# Surrogate-model predictions for known or invented materials (not calculations)

| compound | space group | method | remark | result |
|---|---|---|---|---|
| amorphous In45Zn28La19Sb8 oxide | - | ML-r2SCAN+rVV10 | a learned potential made the glass | mass density (ρ) 6.42 g/cc |
| ZnBe$_5$N$_4$ | P3m1 | ML-DFT-r2SCAN | - | static dielectric constant 13.4 |
| Y$_3$RhIr$_2$ZnIn$_2$ | Amm2 | ML-DFT-r2SCAN | - | E$_f$ -0.79 eV per atom |
| amorphous W48Ta44Lu8 oxide | - | ML-DFT-r2SCAN | a learned potential made the glass | static dielectric constant 13.2 |
| Mg3Pd2Al9 | Immm | ML-DFT-r2SCAN | - | plasma frequency 4.96 eV |
| monolayer MoSi2N4 on NiTe2 | - | ML-r2SCAN+rVV10 | - | ideal work of separation (unrelaxed) 0.29 J m⁻² |
| VB/In$_2$AsP(001) contact | - | ML-DFT-r2SCAN | - | interfacial energy γ 1.75 J m⁻² |
| MoC(10$\bar{1}$0) (P$\bar{6}$m2) contact to InAs(110) (F$\bar{4}$3m) | - | ML-r2SCAN+rVV10 with HSE06 band edges | this method failed a lab check | Schottky barrier to the conduction band -0.59 eV |